Crystal  Method  Remark  Result
PbTiO3–BiSc0.75Al0.25O3 heterointerface, strained to LSAT (001)  an ML model of a dielectric-dependent hybrid+SOC  this method failed a lab check  conduction band offset (BiAl$_{0.25}$Sc$_{0.75}$O$_{3}$ relative to PbTiO$_{3}$) 0.89 eV
Ba0.5Sr0.5Zr0.75Ti0.25O3/BaSn0.5Ge0.5O3 on PbZr0.5Sn0.5O3(001)  an ML model of a dielectric-dependent hybrid+SOC  this method failed a lab check  conduction band offset (BaSn$_{0.5}$Ge$_{0.5}$O$_{3}$ relative to Ba$_{0.5}$Sr$_{0.5}$Zr$_{0.75}$Ti$_{0.25}$O$_{3}$) -2.59 eV
β-(Al$_{0.375}$Ga$_{0.625}$)$_{2}$O$_{3}$/β-AlGaO$_{3}$, (010) orientation, at the in-plane lattice constant of β-Al$_{1.25}$In$_{0.25}$Ga$_{0.5}$O$_{3}$  an ML model of a dielectric-dependent hybrid+SOC  this method failed a lab check  conduction band offset (β-AlGaO$_{3}$ relative to β-Al$_{0.75}$Ga$_{1.25}$O$_{3}$) 0.32 eV
LaYO$_{3}$/BiLuO$_{3}$, (001) orientation, at the in-plane lattice constant of AgTaO$_{3}$  an ML model of a dielectric-dependent hybrid+SOC  this method failed a lab check  conduction band offset (BiLuO$_{3}$ relative to LaYO$_{3}$) -2.37 eV
β-Al0.5In0.25Ga1.25O3/β-Al1.5Ga0.5O3 on β-Ga2O3(010)  an ML model of a dielectric-dependent hybrid+SOC  this method failed a lab check  conduction band offset (β-Al$_{1.5}$Ga$_{0.5}$O$_{3}$ relative to β-Al$_{0.5}$In$_{0.25}$Ga$_{1.25}$O$_{3}$) 1.24 eV
Ba$_{0.5}$Pb$_{0.5}$ZrO$_{3}$/LaAl$_{0.25}$Sc$_{0.75}$O$_{3}$, (001) orientation, at the in-plane lattice constant of GdScO$_{3}$  an ML model of a dielectric-dependent hybrid+SOC  this method failed a lab check  conduction band offset (LaAl$_{0.25}$Sc$_{0.75}$O$_{3}$ relative to Ba$_{0.5}$Pb$_{0.5}$ZrO$_{3}$) 1.77 eV
SrZr$_{0.75}$Ti$_{0.25}$O$_{3}$/BiScO$_{3}$, (001) orientation, at the in-plane lattice constant of Ba$_{0.5}$Pb$_{0.5}$ZrO$_{3}$  an ML model of a dielectric-dependent hybrid+SOC  this method failed a lab check  conduction band offset (BiScO$_{3}$ relative to SrZr$_{0.75}$Ti$_{0.25}$O$_{3}$) -0.39 eV
K0.5Na0.5Nb0.75Sb0.25O3/K0.5Ag0.5NbO3 on AgNbO3(001)  an ML model of a dielectric-dependent hybrid+SOC  this method failed a lab check  conduction band offset (K$_{0.5}$Ag$_{0.5}$NbO$_{3}$ relative to K$_{0.5}$Na$_{0.5}$Nb$_{0.75}$Sb$_{0.25}$O$_{3}$) -0.14 eV
Sr$_{0.5}$Pb$_{0.5}$Zr$_{0.5}$Hf$_{0.5}$O$_{3}$/LaAl$_{0.5}$Y$_{0.5}$O$_{3}$, (001) orientation, at the in-plane lattice constant of SrTiO$_{3}$  an ML model of a dielectric-dependent hybrid+SOC  this method failed a lab check  conduction band offset (LaAl$_{0.5}$Y$_{0.5}$O$_{3}$ relative to Sr$_{0.5}$Pb$_{0.5}$Zr$_{0.5}$Hf$_{0.5}$O$_{3}$) 2.01 eV
β-AlIn0.5Ga0.5O3/β-Al1.25In0.5Ga0.25O3 on β-Ga2O3(−201)  an ML model of a dielectric-dependent hybrid+SOC  this method failed a lab check  conduction band offset (β-Al$_{1.25}$In$_{0.5}$Ga$_{0.25}$O$_{3}$ relative to β-AlIn$_{0.5}$Ga$_{0.5}$O$_{3}$) 0.34 eV
KTa$_{0.5}$Sb$_{0.5}$O$_{3}$/LaScO$_{3}$, (001) orientation, at the in-plane lattice constant of SrTiO$_{3}$  an ML model of a dielectric-dependent hybrid+SOC  this method failed a lab check  conduction band offset (LaScO$_{3}$ relative to KTa$_{0.5}$Sb$_{0.5}$O$_{3}$) 1.45 eV
β-(Al$_{0.25}$Ga$_{0.75}$)$_{2}$O$_{3}$/β-(Al$_{0.625}$Ga$_{0.375}$)$_{2}$O$_{3}$, (001) orientation, at the in-plane lattice constant of β-AlIn$_{0.25}$Ga$_{0.75}$O$_{3}$  an ML model of a dielectric-dependent hybrid+SOC  this method failed a lab check  conduction band offset (β-Al$_{1.25}$Ga$_{0.75}$O$_{3}$ relative to β-Al$_{0.5}$Ga$_{1.5}$O$_{3}$) 0.74 eV
AgTaO$_{3}$/LaAl$_{0.25}$Sc$_{0.75}$O$_{3}$, (001) orientation, at the in-plane lattice constant of AgNbO$_{3}$  an ML model of a dielectric-dependent hybrid+SOC  this method failed a lab check  conduction band offset (LaAl$_{0.25}$Sc$_{0.75}$O$_{3}$ relative to AgTaO$_{3}$) 2.46 eV
PbSn$_{0.5}$Ti$_{0.5}$O$_{3}$/SrTi$_{0.75}$Ge$_{0.25}$O$_{3}$, (001) orientation, at the in-plane lattice constant of SrTiO$_{3}$  an ML model of a dielectric-dependent hybrid+SOC  this method failed a lab check  conduction band offset (SrTi$_{0.75}$Ge$_{0.25}$O$_{3}$ relative to PbSn$_{0.5}$Ti$_{0.5}$O$_{3}$) -0.23 eV
β-Al1.25Ga0.75O3/β-Ga2O3 on β-Al1.5In0.25Ga0.25O3(010)  an ML model of a dielectric-dependent hybrid+SOC  this method failed a lab check  conduction band offset (β-Ga$_{2}$O$_{3}$ relative to β-Al$_{1.25}$Ga$_{0.75}$O$_{3}$) -1.35 eV
BiScO3/BaGeO3 on LaScO3(001)  an ML model of a dielectric-dependent hybrid+SOC  this method failed a lab check  conduction band offset (BaGeO$_{3}$ relative to BiScO$_{3}$) -2.33 eV